Output of a DFT surrogate for materials that may not exist:

hcp Os(0001)/tetragonal TiAl(101) interface by ML-r2SCAN+rVV10 (remark: this method failed a lab check) -> W_sep 5.6 J m⁻²
CuAsSe in P213 by ML-r2SCAN -> shear modulus 30 GPa
cubic VH2(111) contact to monoclinic As2Te3(100) by ML-r2SCAN+rVV10 with HSE06 band edges (remark: this method failed a lab check) -> n-type barrier height 0.1 eV
Cs2BiLuS4 in #164 by ML-r2SCAN+rVV10 -> effective mass of electrons 0.4 m_0
Ta3Ir3Bi2 in #8 by ML-r2SCAN+rVV10 -> bare plasma frequency ωpl 2.0 eV
TaSePt in #156 by ML-optB88-vdW -> enthalpy of formation -0.5 eV/atom
Sc2Si2O7(110) (thortveitite type)/Al3Sc(111) interface by ML-r2SCAN+rVV10 (remark: this method failed a lab check) -> W_sep 0.8 J m⁻²
PbSnO3/AgTaO3 heterojunction grown on KNbO3(001) by an ML model of a dielectric-dependent hybrid+SOC (remark: this method failed a lab check) -> ΔEv (first layer relative to the second layer) -0.1 eV
solid solution of barium in cobalt at a temperature of 650 K by ML-r2SCAN -> ΔG_seg (bulk → GB) -2.2 eV
Fr2Pd3S4 in #69, (131) surface plane by ML-r2SCAN+rVV10 -> E_surf 0.5 J m⁻²
Al-ended Ti3AlC2(0001) (312 MAX type)/Co(0001) interface by ML-r2SCAN+rVV10 (remark: this method failed a lab check) -> W_sep 3.9 J m⁻²
Ba2MnHfO6 in Fm-3m by ML-r2SCAN+U -> compression modulus 173 GPa
Ti6NiAs2 in #189 by ML-r2SCAN -> shear modulus 86 GPa
NaEuAs4O12 in #14 by ML-r2SCAN -> estimated VBM–CBM gap 0.8 eV
a-Si44C9N26H21 (density 2.342 g/cm³) by ML-r2SCAN+rVV10 (remark: a learned potential made the glass) -> elastic modulus 135 GPa
Eu3MgZr2B5Rh14 in #187, Mg–Rh antisite pair, charge: 0 by ML-r2SCAN -> ΔE for site exchange of a nearby atom pair 1.3 eV
TiC(100)/ZrSe2 monolayer contact by ML-r2SCAN+rVV10 -> ideal work of separation (unrelaxed) 0.5 J m⁻²
BaCa2SnS4 in #74 by ML-HSE06 -> electronic dielectric constant 5.8
LiNbO3-type magnesium metastannate, hydrogen interstitial (H(i)) by ML-r2SCAN with HSE06 band edges (remark: further charges may be stable) -> trap level Et − Ev (0/+1) 4.1 eV
CoZn3In8Sn4As16 in #119, (101) surface plane by ML-r2SCAN+rVV10 -> E_surf 0.8 J m⁻²
SrZnPd2Ga in I4mm, (110) surface by ML-r2SCAN -> E_vac − EF 3.4 eV
Ba3Sb2O in #55, hydrogen interstitial (H(i)) by ML-DD-RSH-CAM (remark: further charges may be stable) -> trap level Et − Ev (0/+1) 0.8 eV
MgO2 in P-3m1, O migration by the vacancy mechanism, charge: -2, path: the easiest by ML-HSE06 on a learned potential's paths -> barrier height for migration 1.2 eV
Ca3Li4ZnAs4S12 in #146 by ML-HSE06 -> estimated VBM–CBM gap 3.2 eV
La3Te15As6RhPb3 in #4 by ML-r2SCAN (remark: without LO-TO splitting) -> highest phonon wavenumber at q = 0 (without LO–TO splitting) 232 cm-1
Zr4CoSn2O14 in #14, titanium replacing zirconium (Ti(Zr)) by an ML model of the study of a defect (r2SCAN, against HSE06's band edges) (remark: further charges may be stable) -> defect formation energy E_f (EF at midgap, most favorable chemical potentials) 0.6 eV
Sc4HfN2 in #194, (20-21) surface plane by ML-r2SCAN -> E_surf 1.5 J m⁻²
BiPO2F2 in #13 by ML-r2SCAN+rVV10 -> compression modulus 34 GPa
LuNiGa in #62, (100) surface plane by ML-r2SCAN+rVV10 -> E_surf 1.8 J m⁻²
BaZn2F6 in #162, (0001) surface plane by ML-r2SCAN+rVV10 -> ionisation energy 6.0 eV
amorphous Hf84Y16 oxynitride with 47% N by ML-r2SCAN with HSE06's shift (remark: a learned potential made the glass; this method failed a lab check) -> estimated Tauc gap 3.3 eV
HfTi2 in #227 by ML-r2SCAN -> intraband plasma energy at the r2SCAN level 2.7 eV